{"compound": "amorphous Ta0.73Mg0.16Al0.11O2.15", "method": "an ML model of a learned potential", "density ρ [g/cm³]": 6.09}
{"compound": "amorphous Ga3Ge18Si22Te57", "method": "an ML model of a learned potential", "density ρ [g/cm³]": 4.63}
{"compound": "amorphous Al59Sc41 oxide", "method": "an ML model of a learned potential", "density ρ [g/cm³]": 3.35}
{"compound": "amorphous Si0.8Al0.2O1.9", "method": "an ML model of a learned potential", "density ρ [g/cm³]": 2.25}
{"compound": "amorphous As12Sb16Te72", "method": "an ML model of a learned potential", "density ρ [g/cm³]": 5.90}
{"compound": "amorphous Si0.86Mg0.14OxNy (N/(N+O) = 0.29)", "method": "an ML model of a learned potential", "density ρ [g/cm³]": 2.58}
{"compound": "amorphous As80Al12Ti8 oxide", "method": "an ML model of a learned potential", "density ρ [g/cm³]": 3.45}
{"compound": "amorphous Si0.73Ga0.27O1.865", "method": "an ML model of a learned potential", "density ρ [g/cm³]": 2.56}
{"compound": "amorphous Si0.57Mg0.4Sr0.03O1.57", "method": "an ML model of a learned potential", "density ρ [g/cm³]": 2.60}
{"compound": "amorphous Sb17Se70Si13", "method": "an ML model of a learned potential", "density ρ [g/cm³]": 4.26}
{"compound": "amorphous Al0.87Ta0.13O1.63", "method": "an ML model of a learned potential", "density ρ [g/cm³]": 3.90}
{"compound": "amorphous Si0.53Sr0.42Y0.05OxNy (N/(N+O) = 0.19)", "method": "an ML model of a learned potential", "density ρ [g/cm³]": 3.63}